Properties predicted by machine learning for materials that may not exist (not simulated directly)

vanadium palladium germanide VPd₁₂Ge₆ (I4̄2d) by ML-DFT (r2SCAN) -> cell volume per atom 15.7 Å³/atom